# Output of a DFT surrogate for known or invented materials

At the ML-r²SCAN level, triclinic K7Al7Ge12PbO40 (P-1, No. 2) shows an estimated Eg (with SOC) of 3.26 eV. According to ML-r²SCAN, monoclinic Ca2NiRh3 (Cm, No. 8) has an estimated Eg (with SOC) of 0.00 eV. At the ML-r²SCAN level, monoclinic YTa6TiCo4Au12 (C2/m, No. 12) shows an estimated Eg (with SOC) of 0.00 eV. According to ML-r²SCAN+rVV10, orthorhombic Pd8Si5Te (Pbcn, No. 60) has an estimated Eg (with SOC) of 0.00 eV. According to ML-HSE06, triclinic Cd4Ag21HgSe7F17 (P-1, No. 2) has an estimated Eg (with SOC) of 1.22 eV. At the ML-HSE06 level, monoclinic Sr6Ga10GePdO26 (C2/m, No. 12) shows an estimated Eg (with SOC) of 3.16 eV. According to ML-r²SCANh, cubic Ag24(AsO4)(PO4)7 (I23, No. 197) has an estimated Eg (with SOC) of 1.38 eV. According to ML-r²SCANh, Pb16Ti7IrS31F (P4mm) has an estimated Eg (with SOC) of 1.25 eV. According to ML-HSE06, tetragonal V2O5 (vanadium pentoxide) (I-4, No. 82) has an estimated Eg (with SOC) of 3.20 eV. At the ML-r²SCAN level, tetragonal Hf5Fe4Ga (P4/mmm, No. 123) shows an estimated Eg (with SOC) of 0.00 eV. At the ML-HSE06 level, monoclinic KCeH5 (C2/c, No. 15) shows an estimated Eg (with SOC) of 2.24 eV. According to ML-HSE06, cubic Na3CaCuMo3O12 (Ia-3, No. 206) has an estimated Eg (with SOC) of 2.45 eV.